Machine-learning estimates, not calculations

With ML-estimated r2SCAN+rVV10, we obtain for I4/mcm W2B(101) on P4/mmm MnAl(001) a separation work of 5 J/m². With ML-estimated r2SCAN+rVV10, we obtain for hexagonal Pt<sub>2</sub>Ge(10-10)/cubic TiW(100) [bcc (100)] a separation work of 5 J/m². With ML-estimated r2SCAN+rVV10, we obtain for orthorhombic lanthanum yttrium oxide (001)/tetragonal germanium dioxide (110) a separation work of 2.6 J/m². Calculations on monoclinic Pt<sub>6</sub>Si<sub>5</sub>(001)/α-Co<sub>2</sub>Si(001) with ML-estimated r2SCAN+rVV10 yield a separation work of 3.8 J/m². Calculations on tantalum nitride (11-20) (P-6m2)/orthorhombic Ru<sub>2</sub>Si(100) with ML-estimated r2SCAN+rVV10 yield a separation work of 4.5 J/m². Calculations on tetragonal Zr<sub>2</sub>Ni(101)/hexagonal carbon(0001) with ML-estimated r2SCAN+rVV10 yield a separation work of 1.2 J/m². With ML-estimated r2SCAN+rVV10, we obtain for rhombohedral Zr<sub>3</sub>O(0001)/hexagonal Mn<sub>5</sub>Ge<sub>3</sub>(10-10) a separation work of 3.4 J/m². With ML-estimated r2SCAN+rVV10, we obtain for cubic LaNi<sub>2</sub>(111)/tetragonal Pd<sub>4</sub>Se(100) a separation work of 3.7 J/m². Calculations on TiAl3-type NbGa<sub>3</sub>(001)/orthorhombic Cu<sub>2</sub>SnTe<sub>3</sub>(101) with ML-estimated r2SCAN+rVV10 yield a separation work of 1.4 J/m². Calculations on tetragonal Y<sub>2</sub>BiO<sub>2</sub>(101)/trigonal hafnium ditelluride (0001) with ML-estimated r2SCAN+rVV10 yield a separation work of 0.7 J/m². With ML-estimated r2SCAN+rVV10, we obtain for cubic Laves phase LuIr<sub>2</sub>(100)/cubic gallium arsenide (100) (remark: this method failed a lab check: work of separation) a separation work of 2.8 J/m². With ML-estimated r2SCAN+rVV10, we obtain for tetragonal dimolybdenum nitride (101)/hexagonal tungsten carbide (10-10) a separation work of 5.4 J/m². With ML-estimated r2SCAN+rVV10, we obtain for rhombohedral arsenic(0001)/β-Co(100) a separation work of 1.9 J/m². Calculations on an AgMg(110)/titanium monosilicide (001) stack with ML-estimated r2SCAN+rVV10 (remark: this method has passed no lab check, and failed one on pairs that react) yield an ideal work of separation (W<sub>sep</sub>) of 1.9 J/m². With ML-estimated r2SCAN+rVV10, we obtain for zinc-blende silver iodide (111)A/orthorhombic indium monosulfide (010) a separation work of 0.4 J/m². With ML-estimated r2SCAN+rVV10, we obtain for hexagonal Zr<sub>5</sub>Si<sub>3</sub>(10-10)/orthorhombic perovskite SrNbO<sub>3</sub>(100) a separation work of 2.5 J/m². With ML-estimated r2SCAN+rVV10, we obtain for a beryllium(0001)/gallium nitride (10−10) stack (remark: this method failed its lab check) an ideal work of separation (W<sub>sep</sub>) of 1.9 J/m². Calculations on ζ-Fe2N-type divanadium carbide (111)/tetragonal PdHg(110) with ML-estimated r2SCAN+rVV10 yield a separation work of 2.9 J/m². Calculations on cubic LaPd<sub>3</sub>(111)/trigonal samarium oxysulfide (0001) with ML-estimated r2SCAN+rVV10 (remark: this method failed a lab check: work of separation) yield a separation work of 1.2 J/m². Calculations on tetragonal tantalum dioxide (100)/orthorhombic Zr<sub>3</sub>AlN(001) with ML-estimated r2SCAN+rVV10 yield a separation work of 1.9 J/m². With ML-estimated r2SCAN+rVV10, we obtain for tetragonal Nb<sub>3</sub>B<sub>2</sub>(110)/rhombohedral bismuth(01-12) a separation work of 2.9 J/m². Calculations on zircon-type tantalum borate (100)/orthorhombic potassium cuprate(III) (110) with ML-estimated r2SCAN+rVV10 yield a separation work of 0.5 J/m². Calculations on orthorhombic Sr<sub>2</sub>PdO<sub>3</sub>(001)/cubic germanium(110) with ML-estimated r2SCAN+rVV10 yield a separation work of 0.6 J/m². With ML-estimated r2SCAN+rVV10, we obtain for cubic LaCd(110)/chalcopyrite copper indium telluride (110) (remark: this method failed a lab check: work of separation) a separation work of 1.5 J/m².